Compound, Space group, System, Theory, Remark, Result
body-centered tetragonal In, -, W as a dilute alloying solute, ML-r²SCAN, -, solution enthalpy referenced to the pure solute element 3.10 eV
alpha-Y2NCl3, -, (100)-oriented surface, ML-r2SCAN+rVV10, -, ionization energy 6.98 eV
Al0.4375In0.5625As/In0.25Al0.75As0.5625Sb0.4375 grown on InP(001), -, -, ML-HSE06+SOC, this method failed a lab check, valence band offset of the first layer with respect to the second layer -0.37 eV
PaCuPO6, I41/a, (211)-oriented surface, ML-r2SCAN+U+rVV10, -, surface energy γ 1.10 J m⁻²
β-Al0.5In0.25Ga1.25O3/β-Ga1.25Al0.75O3 grown on β-Al0.5Ga1.5O3(010), -, -, an ML model of a dielectric-dependent hybrid+SOC, this method failed a lab check, conduction band offset of the second layer with respect to the first layer 0.60 eV
Mg2TiZrN4, R-3m, (01-18) surface, ML-r²SCAN, -, ionization energy 4.14 eV
Rb3TlSe4O10, I-42m, -, ML-r2SCAN+rVV10, -, hole mass 3.4 m₀
amorphous La66P34 oxynitride with 6% N, -, -, ML-r2SCAN+rVV10, a learned potential made the glass, formation energy E_f -3.31 eV per atom
"largely disordered Tc3Y/a-ZrO2 interface, with 4.5 O/nm² at the interface", -, -, ML-r²SCAN, a learned potential made the glass, unrelaxed interfacial separation energy per unit area 4.04 J m⁻²
non-crystalline As9Ge10Te81, -, -, an ML model of a learned potential, -, density ρ 5.52 g/cm³
W2MoSn, P4/nmm, (112) surface, ML-r²SCAN, -, surface energy γ 1.99 J m⁻²
"non-crystalline SiLaAlOxNy (Si:La:Al = 59:35:6, O:N = 81:19)", -, -, ML-r²SCAN, a learned potential made the glass, static dielectric constant ε_0 12.6